Output of a DFT surrogate for possibly hypothetical materials (not first-principles results).

Task: estimate the ML-DFT (r2SCAN) result for ZnSc3Ge3 [C2/m, #12].
Answer: rms electron group velocity at EF 2.9 ×10⁵ m/s